{"compound": "Sc3Pd12In", "space_group": "P4/mmm, #123", "method": "ML-DFT-r2SCAN", "absorptive part ε_2 of the interband dielectric function averaged from 800 to 2500 nm": 23.6}
{"compound": "UCoAl4", "space_group": "P-62m, #189", "method": "ML-DFT-r2SCAN", "absorptive part ε_2 of the interband dielectric function averaged from 800 to 2500 nm": 43.4}
{"compound": "TaCo5Ni2BRh3", "space_group": "R3m, #160", "method": "ML-DFT-r2SCAN", "absorptive part ε_2 of the interband dielectric function averaged from 800 to 2500 nm": 52.1}
{"compound": "Ir2In", "space_group": "Cmc21", "method": "ML-DFT-r2SCAN", "absorptive part ε_2 of the interband dielectric function averaged from 800 to 2500 nm": 48.4}
{"compound": "MoPt6Al", "space_group": "P4/mmm, #123", "method": "ML-DFT-r2SCAN", "absorptive part ε_2 of the interband dielectric function averaged from 800 to 2500 nm": 43.6}
{"compound": "Ag3RuS8", "space_group": "P31m, #157", "method": "ML-DFT-r2SCAN", "absorptive part ε_2 of the interband dielectric function averaged from 800 to 2500 nm": 9.5}
{"compound": "HfAlZnFe8S", "space_group": "P-3m1, #164", "method": "ML-DFT-r2SCAN", "absorptive part ε_2 of the interband dielectric function averaged from 800 to 2500 nm": 46.2}
{"compound": "MoZn6", "space_group": "P4/m, #83", "method": "ML-DFT-r2SCAN", "absorptive part ε_2 of the interband dielectric function averaged from 800 to 2500 nm": 22.1}
{"compound": "Ba2Zn3Si2", "space_group": "Cmcm, #63", "method": "ML-DFT-r2SCAN", "absorptive part ε_2 of the interband dielectric function averaged from 800 to 2500 nm": 19.8}
{"compound": "AuSn3Te4", "space_group": "I4/mmm", "method": "ML-r2SCAN+rVV10", "absorptive part ε_2 of the interband dielectric function averaged from 800 to 2500 nm": 41.8}
{"compound": "Y3GaC3", "space_group": "Cmcm, #63", "method": "ML-DFT-r2SCAN", "absorptive part ε_2 of the interband dielectric function averaged from 800 to 2500 nm": 12.3}
{"compound": "Ga2TaIr9", "space_group": "P4/mmm, #123", "method": "ML-DFT-r2SCAN", "absorptive part ε_2 of the interband dielectric function averaged from 800 to 2500 nm": 40.5}
{"compound": "Mg6Zn2N", "space_group": "Fm-3m, #225", "method": "ML-DFT-r2SCAN", "absorptive part ε_2 of the interband dielectric function averaged from 800 to 2500 nm": 37.7}
{"compound": "NbCu6Ag5", "space_group": "Pc, #7", "method": "ML-DFT-r2SCAN", "absorptive part ε_2 of the interband dielectric function averaged from 800 to 2500 nm": 54.9}
{"compound": "BaSr4FeBi3As2", "space_group": "I4/mmm, #139", "method": "ML-r2SCAN+rVV10", "absorptive part ε_2 of the interband dielectric function averaged from 800 to 2500 nm": 6.9}
{"compound": "Ag2MgAlS4", "space_group": "I-4, #82", "method": "ML-DFT-r2SCAN", "absorptive part ε_2 of the interband dielectric function averaged from 800 to 2500 nm": 4.6}
{"compound": "LaFeNi3Zn", "space_group": "P-6m2, #187", "method": "ML-DFT-r2SCAN", "absorptive part ε_2 of the interband dielectric function averaged from 800 to 2500 nm": 42.9}
{"compound": "Ca2Al7", "space_group": "R-3m, #166", "method": "ML-DFT-r2SCAN", "absorptive part ε_2 of the interband dielectric function averaged from 800 to 2500 nm": 62.6}
{"compound": "La3Mg2Hg4", "space_group": "C2/m", "method": "ML-DFT-r2SCAN", "absorptive part ε_2 of the interband dielectric function averaged from 800 to 2500 nm": 39.3}
{"compound": "Ni3Ga2Ti", "space_group": "P-3m1, #164", "method": "ML-DFT-r2SCAN", "absorptive part ε_2 of the interband dielectric function averaged from 800 to 2500 nm": 25.9}
{"compound": "BaVGe3", "space_group": "P63/mmc, #194", "method": "ML-DFT-r2SCAN", "absorptive part ε_2 of the interband dielectric function averaged from 800 to 2500 nm": 21.3}
{"compound": "La4Y2Mg6Ga18Rh", "space_group": "P4mm, #99", "method": "ML-DFT-r2SCAN", "absorptive part ε_2 of the interband dielectric function averaged from 800 to 2500 nm": 44.4}
{"compound": "Ba3Sr2CaGe2", "space_group": "P2/m, #10", "method": "ML-DFT-r2SCAN", "absorptive part ε_2 of the interband dielectric function averaged from 800 to 2500 nm": 15.3}
{"compound": "RuRhGe", "space_group": "Ima2, #46", "method": "ML-DFT-r2SCAN", "absorptive part ε_2 of the interband dielectric function averaged from 800 to 2500 nm": 47.8}
{"compound": "Zn2GaSn9", "space_group": "P4/mmm, #123", "method": "ML-DFT-r2SCAN", "absorptive part ε_2 of the interband dielectric function averaged from 800 to 2500 nm": 77.1}
{"compound": "PrGa3", "space_group": "Pnma, #62", "method": "ML-DFT-r2SCAN", "absorptive part ε_2 of the interband dielectric function averaged from 800 to 2500 nm": 40.9}
{"compound": "ordered Ta0.5Nb1.5Ga", "space_group": "Cmmm, #65", "method": "ML-DFT-r2SCAN", "absorptive part ε_2 of the interband dielectric function averaged from 800 to 2500 nm": 45.1}
{"compound": "Ca4LaUGe6", "space_group": "Fmmm", "method": "ML-DFT-r2SCAN", "absorptive part ε_2 of the interband dielectric function averaged from 800 to 2500 nm": 17.7}
{"compound": "F2Zr2Ga", "space_group": "Immm", "method": "ML-DFT-r2SCAN", "absorptive part ε_2 of the interband dielectric function averaged from 800 to 2500 nm": 12.8}
{"compound": "Mn2CoSn", "space_group": "F-43m, #216", "method": "ML-DFT-r2SCAN", "absorptive part ε_2 of the interband dielectric function averaged from 800 to 2500 nm": 18.0}
{"compound": "V6RhSe2", "space_group": "P-62m, #189", "method": "ML-DFT-r2SCAN", "absorptive part ε_2 of the interband dielectric function averaged from 800 to 2500 nm": 55.4}
{"compound": "YPtZn4", "space_group": "Pmmm, #47", "method": "ML-DFT-r2SCAN", "absorptive part ε_2 of the interband dielectric function averaged from 800 to 2500 nm": 40.2}